Formula & Theory & Remark & Result \\
\hline
amorphous Al$_{32.56}$Si$_{5.43}$Ti$_{0.78}$O$_{61.24}$ & ML-DFT (r2SCAN) & a learned potential made the glass & predicted E$_{gap}$ (incl. tail states) 3.53 eV \\
amorphous Al–Si–Y–O–N (18 at.% Al, 15.6 at.% Si, 6.4 at.% Y, 45.1 at.% O and 15 at.% N) & ML-hybrid DFT (HSE06) & a learned potential made the glass & predicted E$_{gap}$ (incl. tail states) 4.47 eV \\
amorphous Ga37S37Te26 & ML-hybrid DFT (HSE06) & a learned potential made the glass & predicted gap without tail states 2.09 eV \\
amorphous Sr–Si–Al–O–N (18 at.% Sr, 15.8 at.% Si, 9 at.% Al, 45.2 at.% O and 12 at.% N) & ML-hybrid DFT (HSE06) & a learned potential made the glass & predicted E$_{gap}$ (incl. tail states) 3.98 eV \\